Ba₄TiN₄ [#2], V_N; ML-DFT-HSE06 (remark: further charges may be stable); (+/0) defect level above the top of the valence band 1.78 eV
a-Si₀.₇B₀.₂₃Ca₀.₀₇O₁.₈₁₅; ML-r2SCAN+rVV10 (remark: a learned potential made the glass); Young's modulus E 54 GPa
Cl solute in hcp Co at 600 K; ML-DFT-r2SCAN; segregation free energy at grain boundaries (ΔF_seg) -1.11 eV
Y2ScInS6 [R3]; ML-r2SCANh; low-frequency dielectric constant 17.2